Machine-learning estimates, not calculations

One Ba atom in place of a host Hf atom with the Al-on-Hf substitution as its nearest neighbour in ferroelectric orthorhombic HfO2 was studied in surrogate HSE06, where its binding energy for Al_Hf(0) + Ba_Hf(0) → Al_Hf–Ba_Hf(0) equals 1.67 eV.